Machine-learning estimates, not calculations

Within ML-estimated HSE06, a single Ta atom replacing Al and a single Li interstitial side by side in α-Al2O3 (remark: shallow levels aren't counted) is found to have a E(+3/+2) − E_VBM of 4.23 eV.
Within surrogate HSE06, a nearest-neighbor pair of a Te atom occupying an O site and Na replacing a Hf atom in baddeleyite-type HfO2 is found to have an energy lowering upon pairing, Na_Hf(-3) + Te_O(+2) → Na_Hf–Te_O(-1) of 3.05 eV.
Within surrogate HSE06, the nearest-neighbour pair of an extra O atom between lattice sites and Al on the Si sublattice in α-quartz SiO2 is found to have a binding energy of the neutral pair of 1.67 eV.
Ga occupying one C site next to one Be atom in place of a host Si atom in 4H-SiC was studied in surrogate HSE06 (remark: shallow levels aren't counted), where its +2/+1 charge-state transition energy above the VBM equals 0 eV.
Within surrogate HSE06, Be on Zr's site next to F on O's site in monoclinic ZrO2 (remark: shallow levels aren't counted) is found to have a +2/+1 level relative to the VBM of 0.54 eV.